Estimated by a model fitted to DFT

ML-predicted r2SCAN+rVV10 predicts that Pm$\bar{3}$m FeNi$_3$(111) covered by P2$_1$/c MoO$_2$(010) has a work of separation of 2 J m-2.

ML-predicted r2SCAN+rVV10 gives TiN(001) on Nb-ended Nb2AlC(0001) (211 MAX structure) (remark: this method has passed no lab check, and failed one on pairs that react) a work of separation of 3 J m-2.

ML-predicted r2SCAN+rVV10 gives P$\bar{6}$m2 NbN(10$\bar{1}$0) covered by R$\bar{3}$m PtCoO$_2$(11$\bar{2}$0) a work of separation of 2 J m-2.

ML-predicted r2SCAN+rVV10 gives P2$_1$/c MoO$_2$(10$\bar{1}$) covered by Pm$\bar{3}$m ScPt$_3$(111) a work of separation of 2.3 J m-2.